Estimates, from a fitted model

Columns: ML-estimated band gap [eV]; ML-estimated bulk modulus B [GPa]
LaRbS3 is 2.72, 32.6
GaIS is 3.17, 19.0
FeAlRb2Cs2F10 is 4.12, 37.0
Lu0.85Pr0.15VO4 is 3.62, 136
MnRb4Cl6 is 5.39, 19.2
SnCd3K2As4 is 0.58, 36.1
GdHo0.01Sc0.99S3 is 2.06, 83
MgDy2SrO5 is 5.33, 133
DyNaTe2 is 2.12, 31.4
Ti0.92V0.08O2 is 2.97, 203
K3Ta3In2O12 is 4.05, 105
Al3AgP2S2 is 2.19, 75
SnCrTe3 is 0.20, 33.2
CsBS2 is 3.76, 13.7
WS1.98Se0.02 is 2.06, 58
SnYb2Sb4O10 is 2.55, 68
Rb2ZrTa3Cl21 is 3.36, 10.8
GaGdSr2Se5 is 2.32, 45.8
Cu2BaSiS4 is 3.16, 70
tetragonal Sr1.92Ba0.08NiWO6 (I4/m, tetragonal) is 3.19, 150
H0.6Cu1.4PbO2 is 2.04, 42.6
AgCs is 2.31, 8.7
Sn0.33B0.67O2 is 4.40, 91
Si0.43As0.57 is 1.10, 51
Pb0.96Ir0.04GeO3 is 3.15, 97
Ta4Dy3Br3O13 is 3.64, 104
CdTe0.8O0.2 is 1.07, 46.4
Dy0.5Yb1.5Ge2O7 is 3.95, 146
Au3Fe2F15 is 2.50, 22.2
orthorhombic Hf2Na2Se5 (Pna21, orthorhombic) is 1.74, 36.1
LiVS4Cu3 is 1.74, 47.0
Sr1.7758Ca0.0362H2.618Br is 3.39, 35.3